Estimates, from a fitted model

# ML-estimated volume modulus [gigapascals]; ML-estimated formation energy [eV/atom]; ML-estimated hardness [GPa]; ML-estimated highest phonon frequency [cm⁻¹]
lithium rhenium telluride Li4Re2Te8 is 17.1, -0.44, 1.44, 348
NaP3C4O12 is 21.6, -1.7, 3.36, 1628
Pt-W compound Pt2W is 308, -0.28, 4.40, 175
InBS3 is 40.8, -0.62, 2.74, 961
barium tin arsenide BaSnAs is 39.5, -0.9, 2.35, 196
GeC (germanium carbide) is 198, 0.12, 24.4, 772
Ga2Se2.4O0.6 is 41.3, -1.0, 3.89, 575
iridium boride IrB12 is 245, -0.10, 29.6, 1117